Estimated by a model fitted to DFT

Crystal	Symmetry	System	Functional	Remark	Result
La2O3	P-3m1	Mg migration by the interstitial mechanism, hexagonal, charge 0	surrogate HSE06	-	migration barrier 1.12 eV
WC-type tantalum(III) nitride	P6̄m2	Vac_N-mediated Re_N diffusion	ML-predicted r2SCAN	-	migration barrier 4.89 eV
theta-aluminum(III) oxide	C2/m	(Nᵢ–Ga_Al) defect complex	ML-predicted HSE06	-	binding energy Eb for (Ga_Al-Nᵢ)²⁺ formed from Ga_Al⁰ + Nᵢ²⁺ (energy cost of separating the pair) -0.01 eV
rutile titanium(IV) oxide	P4₂/mnm	(Ta_Ti–Sn_Ti) defect complex	ML-HSE06	-	binding energy Eb for neutral pair from neutral constituents (energy cost of separating the pair) -0.07 eV
GaN (gallium mononitride)	-	(Hᵢ–Gaᵢ) defect complex	estimated HSE06	-	binding energy Eb for (Gaᵢ-Hᵢ)²⁺ formed from Gaᵢ⁺ + Hᵢ⁺ (energy cost of separating the pair) 1.2 eV
monoclinic hafnium(IV) oxide	-	(Liᵢ–B_Hf) defect complex	estimated HSE06	-	binding energy Eb for EF = Ev + Eg/2 (energy cost of separating the pair) 1.53 eV
Cu₂O (red copper oxide)	Pn3̄m	(Vac_O–C_O) defect complex	estimated HSE06	-	binding energy Eb for (C_O-Vac_O)⁰ formed from C_O⁰ + Vac_O⁰ (energy cost of separating the pair) 0.28 eV
monoclinic zirconium(IV) oxide	P2₁/c	(Zn_Zr–C_Zr) defect complex	ML-estimated HSE06	-	binding energy Eb for neutral pair from neutral constituents (energy cost of separating the pair) 1.26 eV
rhombohedral lanthanum aluminium oxide	R3̄c	(Ta_Al–N_O) defect complex	ML-predicted HSE06	-	binding energy Eb for (N_O-Ta_Al)⁺ formed from N_O⁻ + Ta_Al²⁺ (energy cost of separating the pair) 0.83 eV
α-quartz silicon(IV) oxide	-	(Fe_Si–Be_Si) defect complex	estimated HSE06	-	binding energy Eb for (Be_Si-Fe_Si)⁺ formed from Be_Si⁰ + Fe_Si⁺ (energy cost of separating the pair) 1.24 eV
MgO	Fm-3m	Ge on Mg's site next to Na on Mg's site	ML-estimated HSE06	shallow levels aren't counted	(−/2−) level relative to the valence band maximum 6.5 eV
SiC	F-43m	Bi migration by the interstitial mechanism, 3C, charge +1	surrogate r2SCAN	-	migration barrier 2.48 eV
monoclinic gallium sesquioxide	-	(Liᵢ–Hᵢ) defect complex	ML-estimated HSE06	shallow levels aren't counted	(2+/0) level's depth below the conduction band minimum 0.12 eV
zinc-blende GaAs	F-43m	Cl on As's site next to P on Ga's site	ML-estimated HSE06	-	binding energy Eb for neutral pair from neutral constituents (energy cost of separating the pair) 1.35 eV
cassiterite (tin(IV) oxide)	-	(Vac_Sn–Hf_Sn) defect complex	estimated HSE06	-	binding energy Eb for neutral pair from neutral constituents (energy cost of separating the pair) 1.06 eV
ZnO (zinc monoxide)	-	Vac_Zn-mediated Cu_Zn diffusion, -3 charge state	ML-predicted r2SCAN	-	migration barrier 1.15 eV
zinc-blende GaSb	F-43m	Be on Ga's site next to interstitial K	estimated HSE06	-	binding energy Eb for (Be_Ga-Kᵢ)⁰ formed from Be_Ga⁻ + Kᵢ⁺ (energy cost of separating the pair) 0.27 eV
BAs	F-43m	Si migration by the interstitial mechanism, zinc-blende, charge 0	ML-predicted r2SCAN	-	migration barrier 1.22 eV
tetragonal SrTiO3	I4/mcm	Be on Ti's site next to a vacancy of Ti	ML-estimated HSE06	-	binding energy Eb for (Be_Ti-Vac_Ti)⁶⁻ formed from Be_Ti²⁻ + Vac_Ti⁴⁻ (energy cost of separating the pair) -0.25 eV
InGaZnO₄ (indium gallium zinc oxide)	P2/m	(Nb_Zn–Fe_In) defect complex, ordered mixed crystal	estimated HSE06	-	binding energy Eb for (Fe_In-Nb_Zn)²⁺ formed from Fe_In⁰ + Nb_Zn²⁺ (energy cost of separating the pair) 0.58 eV
ZnSe	F-43m	Hf migration by the vacancy mechanism, zinc-blende, on Zn's site, paired with a vacancy of Zn, charge 0	ML-r2SCAN	-	migration barrier 1.61 eV
zircon-type ZrSiO₄	-	(Mo_Si–Al_Si) defect complex	estimated HSE06	-	binding energy Eb for (Al_Si-Mo_Si)²⁻ formed from Al_Si⁻ + Mo_Si⁻ (energy cost of separating the pair) -0.23 eV
ceria (ceric oxide)	Fm3̄m	(Clᵢ–Sb_Ce) defect complex	ML-HSE06	shallow levels aren't counted	(4+/2+) level relative to the valence band maximum 0.39 eV
HfZrO₄ (hafnium zirconate)	Pc	(Crᵢ–C_O) defect complex, ordered mixed crystal	ML-HSE06	-	binding energy Eb for (C_O-Crᵢ)⁴⁻ formed from C_O²⁻ + Crᵢ²⁻ (energy cost of separating the pair) -0.02 eV
bixbyite yttrium sesquioxide	Ia3̄	interstitial N diffusion, +1 charge state	ML-predicted HSE06	-	migration barrier 1.93 eV
diamond-cubic carbon	Fd3̄m	interstitial Nb diffusion, -1 charge state	ML-r2SCAN	-	migration barrier 4.06 eV
rutile germanium(IV) oxide	P4₂/mnm	(I_O–C_O) defect complex	ML-predicted HSE06	shallow levels aren't counted	(0/−) level relative to the valence band maximum 2.6 eV
diamond cubic Si	Fd-3m	interstitial Na next to interstitial Si	estimated HSE06	shallow levels aren't counted	(3+/+) level relative to the valence band maximum 0.16 eV
CaF2	Fm-3m	La migration by the interstitial mechanism, fluorite-type, charge +3	ML-estimated r2SCAN	-	migration barrier 2.86 eV
hexagonal boron nitride	-	(Ca_B–As_N) defect complex	surrogate HSE06	-	binding energy Eb for (As_N-Ca_B)²⁺ formed from As_N⁺ + Ca_B⁺ (energy cost of separating the pair) 2.78 eV
AlN	P63mc	Mn migration by the interstitial mechanism, wurtzite, charge +2	ML-HSE06	-	migration barrier 1.8 eV
rocksalt tantalum(IV) carbide	Fm3̄m	Vac_C-mediated Mo_C diffusion	surrogate r2SCAN	-	migration barrier 4.16 eV